## Mn₂O₈TaTi (Cmmm, No. 65)
ML-r²SCAN+U results
Pugh's ratio B/G: 2.02

## CaLa2HoGe6 (P4/mmm)
ML-DFT-r2SCAN results
Pugh's ratio B/G: 1.89

## CeFO₃Si (P6̄2c, No. 190)
ML-r²SCAN+U results
Pugh's ratio B/G: 2.33

## Gd5Ge3O (P-1)
ML-DFT-r2SCAN results
Pugh's ratio B/G: 1.60

## Ag₃Au₄Mg (I4/mmm, No. 139)
ML-DFT-r2SCAN results
Pugh's ratio B/G: 4.14

## Y6P3TeS2 (C2/m)
ML-DFT-r2SCAN results
Pugh's ratio B/G: 1.50

## Rh₂SnTi (I4/mmm, No. 139)
ML-DFT-r2SCAN results
Pugh's ratio B/G: 2.56

## In₄Nb₂₁O₄Ta₃ (Pm3̄, No. 200)
ML-DFT-r2SCAN results
Pugh's ratio B/G: 2.48

## WNb8 (I4/mmm)
ML-DFT-r2SCAN results
Pugh's ratio B/G: 6.59

## lithium hexafluorostannate (Li₂SnF₆) (P4₂/mnm, No. 136)
ML-DFT-r2SCAN results
Pugh's ratio B/G: 1.76

## C₂Ge₄Mo₆Sb₃Ti₃ (P6₃/mmc, No. 194)
ML-DFT-r2SCAN results
Pugh's ratio B/G: 2.00

## BiMgMnO₆ (Pc, No. 7)
ML-r²SCAN+U results
Pugh's ratio B/G: 2.07

## Mg₂PtRh₃Sr₂ (P2₁/m, No. 11)
ML-DFT-r2SCAN results
Pugh's ratio B/G: 2.44

## CCo₂PdRh (P4/mmm, No. 123)
ML-DFT-r2SCAN results
Pugh's ratio B/G: 2.46

## Ni₂PdRh (P4/mmm, No. 123)
ML-DFT-r2SCAN results
Pugh's ratio B/G: 2.27

## Ca11Ga7 (Fm-3m)
ML-DFT-r2SCAN results
Pugh's ratio B/G: 1.44

## As₂O₂Sr₅ (Fmmm, No. 69)
ML-r²SCAN+rVV10 results
Pugh's ratio B/G: 2.01

## Cu₅Li₂O₁₄Ti₄ (P1̄, No. 2)
ML-DFT-r2SCAN results
Pugh's ratio B/G: 1.95

## K2S (P31m)
ML-r²SCAN+rVV10 results
Pugh's ratio B/G: 2.16

## Yb6Mg3Ag5Au2 (Cmmm)
ML-DFT-r2SCAN results
Pugh's ratio B/G: 2.49

## CrMg₂O₆Sb (R3, No. 146)
ML-DFT-r2SCAN results
Pugh's ratio B/G: 1.73

## TeS2 (P21/c)
ML-DFT-r2SCAN results
Pugh's ratio B/G: 1.62

## Ga₃SrZn₄ (P4/mmm, No. 123)
ML-DFT-r2SCAN results
Pugh's ratio B/G: 1.92

## La2GaSi3 (Fmmm)
ML-DFT-r2SCAN results
Pugh's ratio B/G: 1.87

## Ag2ZnGeSeS3 (Cm)
ML-DFT-r2SCAN results
Pugh's ratio B/G: 3.26

## Y2NiCrO6 (R3)
ML-r²SCAN+U results
Pugh's ratio B/G: 2.50

## O₁₁SrTi₅ (P2₁/c, No. 14)
ML-DFT-r2SCAN results
Pugh's ratio B/G: 2.14

## Ag₄Cu (Immm, No. 71)
ML-DFT-r2SCAN results
Pugh's ratio B/G: 3.70

## CoFGaO₂ (P4mm, No. 99)
ML-DFT-r2SCAN results
Pugh's ratio B/G: 2.43

## Ti2ZnSnPd (P4mm)
ML-DFT-r2SCAN results
Pugh's ratio B/G: 2.67

## Ag₃Au₅Mg₇Zn₄ (P4/mmm, No. 123)
ML-DFT-r2SCAN results
Pugh's ratio B/G: 3.14

## NiPt₂Zn (Cmcm, No. 63)
ML-DFT-r2SCAN results
Pugh's ratio B/G: 2.76